Machine-learning estimates, not calculations

formula; functional; remark; separation work [J/m^2]
P63/mcm Y5Ge3(0001) on P63mc CdSe(10-10); estimated r2SCAN+rVV10; this method failed a lab check: work of separation; 1.9